ML-r²SCAN+rVV10 predicts that the (0001) surface plane of trigonal Sc2Bi2Se5 (space group P-3m1) has a work function Φ of 5.15 eV.
ML-HSE06 gives zirconium on the scandium site in orthorhombic ZnSc2O4 (space group Cmcm) (remark: further charges may be stable) an ε(+1/0) − Ev of 4.36 eV.
ML-r²SCAN+rVV10 gives monoclinic PbIrBr6 (space group C2/m) an estimated band gap of 0.00 eV.
ML-r²SCAN+U predicts that orthorhombic Sm2TiO5 (space group Cmcm) has an electron effective mass m* of 3.8 m_e.
ML-r²SCAN+rVV10 predicts that the (10-12) surface plane of trigonal TlScMo2S8 (space group P-3m1) has an ionization energy of 6.38 eV.
ML-GW (G0W0 from r²SCAN) gives trigonal HfSi2As2S2 (space group P-3m1) an estimated band gap of 1.13 eV.
ML-PBE0 gives HgSr7In4Nb4O24 (space group P3m1) an electronic contribution to the dielectric constant of 4.16.
ML-r²SCAN+rVV10 with HSE06 band edges gives I4/mmm Bi2O2Te(112) on P21212 As2SO6(001) a valence band offset of the film with respect to the substrate of 3.41 eV.
ML-PBEsol predicts that cubic Pt3Cu3Si2 (space group Fm-3m) has an estimated band gap of 0.00 eV.
ML-r2SCAN gives amorphous Si76La24 oxynitride with 18% N (remark: a learned potential made the glass) an estimated bandgap with tail states of 3.59 eV.
ML-r2SCAN predicts that Al7InGaN9 (space group P-1) has an effective mass of a hole (m*h) of 1.84 m_e.
an ML model of a learned potential gives amorphous Ga38Ge8Si36Se18 a ρ of 4.30 g/cc.
ML-r²SCAN+rVV10 gives the Sb(0001)/anatase-type TiO2(101) interface (remark: this method failed a lab check) a W_sep of 0.30 J/m².
ML-HSE06 gives hexagonal Ba2ZnGe2O7 (space group P-6) an estimated band gap of 4.82 eV.
ML-r2SCAN gives orthorhombic La4RhAu3 (space group Pmm2) a ΔHf of -0.86 eV atom⁻¹.
ML-r2SCAN predicts that a neutral vacancy on the vanadium sublattice in monoclinic La2NbV8Ag (space group C2/m) (V-rich regime) has a defect formation energy of 1.48 eV.
ML-r2SCAN gives Nb2Pt5Si (space group I4mm) a plasma energy ħω_p of 3.18 eV.
ML-r²SCAN+rVV10 predicts that non-crystalline MgPbOx (Mg:Pb = 58:42) (remark: a learned potential made the glass) has a ρ of 6.13 g/cc.
ML-r²SCAN with HSE06's shift gives amorphous Bi81Pb15Ti4 oxide (remark: a learned potential made the glass; this method failed a lab check) an estimated Tauc bandgap Eg of 2.93 eV.
ML-RPBE predicts that the (110) surface plane of monoclinic Ni2Sb3Sn (space group Pm) has an oxygen adsorption energy calculated with the RPBE functional of 1.00 eV.
ML-r²SCAN+rVV10 with HSE06 band edges predicts that a cubic Fe(110)/tetragonal AlInP2(100) [zincblende (110)] Schottky contact (remark: this method failed a lab check) has a ΦBn of 0.72 eV.
ML-r²SCAN with HSE06 band edges predicts that carbon on the aluminum site in hexagonal AlN (space group P63mc) (in the growth environment that most promotes this defect) (remark: further charges may be stable) has an E_form (EF at midgap) of 5.24 eV.
ML-r2SCAN gives the (101) surface plane of tetragonal Ce2O2S (space group I4/mmm) (from the bulk band edges) an ionization energy of 2.81 eV.
ML-DD-RSH-CAM gives a phosphorus-on-actinium antisite in monoclinic AcP3O9 (space group P21/m) (remark: further charges may be stable) an ε(+1/0) − Ev of 3.51 eV.